I41/amd Sn(110) on C2/m Ga4GeO8(20-1) was studied in ML-r²SCAN+rVV10, where its minimum atom–atom distance between film and substrate equals 2.3 angstrom.

Within ML-r²SCAN+rVV10, CuTe(001) [Pmmn] with a Sb2Te(0001) [P-3m1] overlayer is found to have a minimum atom–atom distance between film and substrate of 3.7 angstrom.

Ge4As2Te7(0001) [R-3m] with a Pt2Te3(0001) [R-3m] overlayer was studied in ML-r²SCAN+rVV10, where its minimum atom–atom distance between film and substrate equals 3.6 angstrom.

R-3m TlBiS2(01-12) on Pm-3m PbTiO3(100) was studied in ML-r²SCAN+rVV10, where its minimum atom–atom distance between film and substrate equals 2.5 angstrom.

Within ML-r²SCAN+rVV10, CaP(10-10) [P-62m] with a TiAl3(001) [I4/mmm] overlayer is found to have a minimum atom–atom distance between film and substrate of 2.5 angstrom.

Within ML-r²SCAN+rVV10, Fm-3m MgO(100) on P-43m Cu3NbS4(110) is found to have a minimum atom–atom distance between film and substrate of 1.9 angstrom.

Im-3m Li(110) on R3c BiFeO3(11-20) was studied in ML-r²SCAN+rVV10, where its minimum atom–atom distance between film and substrate equals 1.9 angstrom.

Within ML-r²SCAN+rVV10, Ag2O3(010) [Fdd2] with a MgCN2(01-12) [R-3m] overlayer, coincidence cell 2 is found to have a minimum atom–atom distance between film and substrate of 1.8 angstrom.